ML-PBEsol+SOC gives platinum monogermanide (PtGe) (space group Pnma) a ρ(300 K) of 25 μΩ cm. ML-r2SCAN predicts that CuGa₂Se₄ (space group Fd3̄m) has a ρ(300 K) of 68 μΩ cm. ML-PBEsol+SOC gives InNi₂Sn (space group P321) a ρ(300 K) of 13 μΩ cm. ML-PBEsol gives Mn₃PdTc (space group Pm3̄m) a ρ(300 K) of 49 μΩ cm. ML-r2SCAN gives SrYZnPoSb₂ (space group P4̄m2) a ρ(300 K) of 43 μΩ cm. ML-r2SCAN gives Nb2GaMo2Pt14 (space group Pm-3) a ρ(300 K) of 56 μΩ cm. ML-r2SCAN gives K3ScNb4O12 (space group C2/m) a ρ(300 K) of 30 μΩ cm. ML-r2SCAN predicts that Ca2PtAu (space group R3m) has a ρ(300 K) of 13 μΩ cm. ML-r2SCAN predicts that Sr2Ca3Ge10Pt5 (space group Pmc21) has a ρ(300 K) of 50 μΩ cm. ML-PBEsol predicts that Fe₂MnSi (space group P4/mmm) has a ρ(300 K) of 45 μΩ cm. ML-r2SCAN predicts that DyAsSi (space group Pnma) has a ρ(300 K) of 41 μΩ cm. ML-PBEsol+SOC predicts that DySb (space group Fm-3m) has a ρ(300 K) of 21 μΩ cm.